Approximate values from a learned model for real and hypothetical materials:

At the ML-PBEsol + spin-orbit coupling level, NiS8Ti4 in F-43m shows an intrinsic resistivity at 300 K of 94 μΩ-cm.
At the ML-r²SCAN level, GaO4P in P2_1 shows a hole effective mass m_p* of 8 m_e.